{"formula": "Cd4OS3", "sg": "Pmn2_1, no. 31", "case": "Ti dopant on a Cd site, growth conditions giving the lowest defect formation energy", "xc": "ML-r²SCAN with HSE06 band edges", "remark": "further charges may be stable", "ΔHf (EF = E_VBM + Eg/2) [eV]": 1.12}
{"formula": "CuMgPtO4", "sg": "Imma, no. 74", "case": "Mg self-interstitial, growth conditions giving the lowest defect formation energy", "xc": "ML-r²SCAN with HSE06 band edges", "remark": "further charges may be stable", "ΔHf (EF = E_VBM + Eg/2) [eV]": 3.27}